Learned estimates of DFT results for known or invented materials.

Within ML-DFT (r2SCAN), SrZr2Si8N14 (P3m1, no. 156) is found to have a shear modulus μ of 113 GPa.